These calculated values have been blurred a little, so none is exact

## wurtzite GaN (P63mc), nearest-neighbour configuration of P substituting for N and a single Mg atom replacing Ga
approximate HSE06 results
remark: Mg_Ga–P_N can rearrange into a lower defect
binding energy (positive if they attract) (Mg_Ga(-1) + P_N(+1) → Mg_Ga–P_N(0)): 0.79 eV

## rhombohedral LaAlO3, F_O-H_i complex
approximate HSE06 results
neutral complex dissociation energy: 2.84 eV

## wurtzite ZnO, complex of the Sn_Zn substitutional defect and one Cu atom in place of a host Zn atom at nearest-neighbour separation
approximate HSE06 results
pair binding energy for a Fermi level at mid-gap: 0.34 eV

## zinc-blende GaAs, complex of B substituting for Ga and substitutional Sn on the Ga sublattice
approximate HSE06 results
defect-pair binding energy for B_Ga(0) + Sn_Ga(+1) → B_Ga–Sn_Ga(+1): -0.06 eV

## monoclinic ZrO2 (P21/c), Ca substituting for Zr with Cl at a site normally held by O as its nearest neighbour
approximate HSE06 results
remark: the host may rearrange around Ca_Zr–Cl_O(+3); Ca_Zr–Cl_O(+3) may not be converged; the host may rearrange around Ca_Zr(0); the host may rearrange around Cl_O(+3)
pair binding energy (Ca_Zr(0) + Cl_O(+3) → Ca_Zr–Cl_O(+3)): 0.89 eV

## monoclinic HfO2, V_Hf defect immediately neighbouring the F_O substitutional defect
approximate HSE06 results
remark: v_Hf(-4) may not be converged
binding energy of the complex formed via F_O(+1) + v_Hf(-4) → F_O–v_Hf(-3): 2.31 eV

## zinc-blende CdTe, vacancy left by a missing Te atom directly beside Ga occupying one Cd site
approximate HSE06 results
complex binding energy, Ga_Cd(+1) + v_Te(+2) → Ga_Cd–v_Te(+3): -0.85 eV

## β-Si3N4, complex of a carbon atom occupying a silicon site and an O_i interstitial
approximate HSE06 results
remark: some electrons of C_Si–O_i(-6) may be the host's own; C_Si–O_i(-6) may not be converged; C_Si–O_i can rearrange into a lower defect; C_Si(-4) can rearrange into a lower defect; some electrons of C_Si(-4) may be the host's own; C_Si(-4) may not be converged; the host may rearrange around O_i(-2)
binding energy (attraction positive) for C_Si(-4) + O_i(-2) → C_Si–O_i(-6): -1.9 eV

## HfZrO4 (Pc), aluminum substituting for zirconium paired with an extra, interstitial hydrogen atom, an ordered alloy
approximate HSE06 results
binding energy of the +1 complex: -0.04 eV

## corundum (Al2O3), H at an interstitial site in the first coordination shell of Cl on the O sublattice
approximate HSE06 results
remark: the host may rearrange around Cl_O(-1)
complex binding energy with E_F at the conduction band's bottom: 0.32 eV

## 4H-SiC, first-neighbour pair formed by the C interstitial and an interstitial F atom
approximate HSE06 results
binding energy associated with C_i(-1) + F_i(-1) → C_i–F_i(-2): 0.66 eV

## silicon, single C interstitial next to the Ga-on-Si substitution
approximate HSE06 results
complex binding energy with E_F at mid-gap: 0.42 eV

## α-quartz GeO2 (P3121), single Hf atom replacing Ge in the first coordination shell of N substituting for O
approximate HSE06 results
binding energy for Hf_Ge(0) + N_O(0) → Hf_Ge–N_O(0): -0.98 eV

## α-quartz SiO2, nearest-neighbor pair of gallium on the silicon site and arsenic on the silicon site
approximate HSE06 results
neutral complex dissociation energy: 4.55 eV

## crystalline InGaZnO4, with Ga and Zn ordered in rows, nearest-neighbor pair of Zn substituting for Ga and a Hf_In substitution
approximate HSE06 results
neutral binding energy: 2.93 eV

## β-Ga2O3, substitutional zinc on the gallium sublattice beside substitutional silicon on the gallium sublattice
approximate HSE06 results
neutral complex dissociation energy: 4.09 eV